Surrogate-model predictions

We ran estimated HSE on N on O's site next to Sn on Hf's site in monoclinic HfO2 (P21/c) and found that its pairing energy (> 0 is attractive) for N_O⁻ + Sn_Hf⁰ -> (N_O–Sn_Hf)⁻ is 0.3 eV. We ran estimated HSE on Sc on Ga's site next to interstitial Ga in beta-Ga2O3 (C2/m) and found that its pairing energy (> 0 is attractive) for Sc_Ga⁰ + Gaᵢ³⁺ -> (Sc_Ga–Gaᵢ)³⁺ is 0.37 eV.